Rough figures, taken from calculations and perturbed at random

crystal, symmetry, case, method, remark, result
wurtzite GaN, "P63mc, hexagonal", defect pair of N-site F and Ga-site In, approximate HSE06, -, "pair binding energy ((F(N)-In(Ga))[2+] from F(N)[2+] + In(Ga)[0], positive = bound) 0.39 eV"
monoclinic ZrO2, -, defect pair of Zr-site Si and Zr-site Ti, approximate HSE06, -, (+/0) charge transition level above the VBM 0.44 eV
quartz (SiO2), "P3221, trigonal", defect pair of Si-site Ge and K in an interstitial position, approximate HSE06, -, "pair binding energy (EF = Ev + Eg/2, positive = bound) -0.06 eV"
Al2O3, R-3c, "Ni migration by the interstitial mechanism, corundum, charge 0", approximate r2SCAN, -, 3D migration barrier 1.41 eV
monoclinic HfO2, "P21/c, monoclinic", defect pair of Hf-site Al and Hf-site Lu, approximate HSE06, the host may rearrange around Al_Hf–Lu_Hf(0), "pair binding energy (neutral pair from neutral constituents, positive = bound) 0.97 eV"
β-Ga2O3, C2/m, Si on Ga's site next to interstitial H, approximate HSE06, -, "pair binding energy ((Si(Ga)-H(i))[2+] from Si(Ga)[+] + H(i)[+], positive = bound) -0.62 eV"
4H-SiC, "P63mc, hexagonal", defect pair of C-site P and a Si vacancy, approximate HSE06, P_C–v_Si can rearrange into a lower defect, (2-/3-) charge transition level above the VBM 2.54 eV
molybdenite (MoS2), "P63/mmc, hexagonal", defect pair of S-site Se and a S vacancy, approximate HSE06, -, "pair binding energy (neutral pair from neutral constituents, positive = bound) 0.25 eV"
diamond cubic Si, Fd-3m, S on Si's site next to S on Si's site, approximate HSE06, -, (2+/+) charge transition level above the VBM 0.87 eV
wurtzite ZnO, P63mc, Sn on Zn's site next to interstitial H, approximate HSE06, -, "pair binding energy (neutral pair from neutral constituents, positive = bound) 0.44 eV"
w-AlN, -, defect pair of Al-site Sc and Al-site Sc, approximate HSE06, -, "pair binding energy (p-type limit, EF = Ev, positive = bound) 0.13 eV"
Si2N2O, Cmc21, vacancy of Si next to interstitial H, approximate HSE06, the host may rearrange around v_Si–H_i(+1); the host may rearrange around v_Si–H_i(-1), (+/-) charge transition level above the VBM 1.79 eV
zircon-type HfSiO4, -, defect pair of a Si-on-Hf antisite and Hf-site Y, approximate HSE06, -, "pair binding energy ((Si(Hf)-Y(Hf))[-] from Si(Hf)[0] + Y(Hf)[-], positive = bound) 0.06 eV"
monoclinic ordered Hf0.5Zr0.5O2, "Pc, monoclinic", "defect pair of Hf-site Si and Hf-site W, an ordered alloy", approximate HSE06, -, (+/0) charge transition level below the CBM 1.98 eV